A fitted model's guesses for real and hypothetical materials (not calculations)

[ML-r²SCAN+rVV10] Sr2Ca2BiSbO (I4mm, tetragonal): mean electron effective mass = 0.225 electron masses
[ML-DFT (r2SCAN)] Ta2Ni on Ge(110): interface energy = 0.73 J/m²
[ML-r²SCAN+rVV10] Y(C6H4O3N)(SO4)·2H2O (P-1), (010) surface: ionization potential = 6.61 eV
[ML-HSE06 + spin-orbit coupling] AlAs0.8125Sb0.1875/In0.125Ga0.875As0.6875Sb0.3125 heterojunction, coherently strained to (001)-oriented Al0.3125Ga0.6875As (remark: this method failed a lab check): hole barrier from the first layer into the second = -0.72 eV
[ML-hybrid DFT (HSE06)] Ca2Ce3PuB6 (C2/m): estimated band gap = 0.00 eV
[ML-r²SCAN+rVV10] Fd-3m Ag2MoO4(110) on F-43m SiC(110) (remark: this method failed a lab check): work of separation = 2.40 J/m²
[ML-r²SCAN+rVV10] lithium(110) in contact with tantalum disilicide (10−11) (remark: this method failed a lab check): work of separation = 2.14 J/m²
[ML-r²SCAN+rVV10 with HSE06 band edges] cobalt(II) fluoride (110) (P42/mnm)/zinc orthostannate (001) (Imma) [spinel (100)] heterojunction: valence offset (film less substrate) = 0.07 eV
[ML-r²SCAN+rVV10] KBiSe2(110) (I4/mcm, tetragonal): ionization potential = 3.63 eV
[ML-r²SCAN+rVV10 with HSE06 band edges] 1L gallium telluride supported on thallium(10-10) (remark: this method failed a lab check): electron barrier = 0.39 eV
[ML-DFT (r2SCAN)] InGa2AlO6 (C2/m, monoclinic), for T = 300 K: isotopically pure lattice thermal conductivity = 14.9 W/(m K)
[ML-HSE06 + spin-orbit coupling] In0.25Al0.75N/In0.1875Al0.8125N heterojunction, coherently strained to (0001)-oriented ZnO (remark: this method failed a lab check): hole barrier from the first layer into the second = 0.06 eV